* Hf5Nb2N3 (#166), (01-12)-oriented surface: an ML model of the study of adsorption in HSE06+D4 (starting from r²SCAN's structures) H adsorption energy (HSE06+D4) -1.44 eV
* LiNdBi (Pnma), (013) surface: ML-r²SCAN+rVV10 specific surface energy 0.90 J m-2
* Tm2GeTe4 (#91), neutral Te-site vacancy, tellurium chemical potential at its upper limit: ML-HSE06 hybrid DFT formation enthalpy 3.07 eV
* InxAl1−xP (x = 0.5)/CdS0.375Se0.375Te0.25 heterojunction on ZnTe(001): ML-HSE06 + SOC (remark: this method failed a lab check) valence band discontinuity ΔE_v (positive if higher in In0.5Al0.5P) 0.19 eV
* In3Ag (#166): ML-r2SCAN meta-GGA shear modulus G 12.2 GPa
* Cs2BrI (R-3m): ML-HSE06 hybrid DFT predicted band gap E_g 5.07 eV
* Br (#64): ML-r²SCAN+rVV10 m_h 1.63 m_0
* amorphous Hf48Ta27Zr25 oxide: ML-r2SCAN meta-GGA (remark: a learned potential made the glass) ε_s 20.2
* rhombohedral Ni3S2(10-11)/cubic MgAl2O4(110) Schottky contact: ML-r²SCAN+rVV10 with HSE06 band edges (remark: this method failed a lab check) n-type Schottky barrier 3.65 eV
* Ta (#229), isolated Ge impurity: ML-r2SCAN meta-GGA solution energy referenced to the solute's elemental chemical potential -0.56 eV
* film of Cu(001) on anatase-structured TiO2(001): ML-r²SCAN+rVV10 with HSE06 band edges n-type Schottky barrier 0.16 eV
* bilayer Nb3SBr7: ML-r²SCAN+rVV10 (remark: this method failed a lab check) separation work 0.248 J m-2
* Ag2CuMg5 (#55), neutral Ag-site vacancy, silver chemical potential at its upper limit: ML-r2SCAN meta-GGA formation enthalpy 0.85 eV
* InMgSiN3 (#33): ML-r2SCAN meta-GGA shear modulus G 90 GPa
* ZnCrNb2 (#123): ML-r2SCAN meta-GGA ΔH_f 0.06 eV atom⁻¹
* Ba3Nd4MgNb8O20 (Amm2): ML-r²SCAN+U shear modulus G 95 GPa
* glassy (SiO2)0.6(Al2O3)0.176(ZrO2)0.224: ML-r2SCAN meta-GGA (remark: a learned potential made the glass) ε_s 7.07
* Cd2Si3Se4S4 (P-4): ML-HSE06 hybrid DFT predicted band gap E_g 3.26 eV
* amorphous Lu0.7Th0.3O1.65 on GaN: ML-r²SCAN with hybrid band edges (remark: a learned potential made the glass; this method failed a lab check) conduction band discontinuity ΔE_c (positive if higher in Lu0.7Th0.3O1.65) 1.52 eV
* CoY2Se4 (#227): ML-r²SCAN and r²SCAN+rVV10 low-frequency dielectric constant 14.5
* Ra2LuPaO6 (Fm-3m), (110) surface, from the bulk band edges: ML-HSE06 hybrid DFT ionization potential (IP) 6.36 eV
* Fe2Sn3PdRu3 (P6mm), (11-21) surface: ML-r2SCAN meta-GGA WF 4.55 eV
* amorphous Ga0.7Sc0.3O1.5 on 4H-SiC: ML-r²SCAN with hybrid band edges (remark: a learned potential made the glass; this method failed a lab check) conduction band discontinuity ΔE_c (positive if higher in Ga0.7Sc0.3O1.5) -0.39 eV
* MnCa2SrNHF4 (#129): ML-r2SCAN meta-GGA predicted band gap E_g 1.34 eV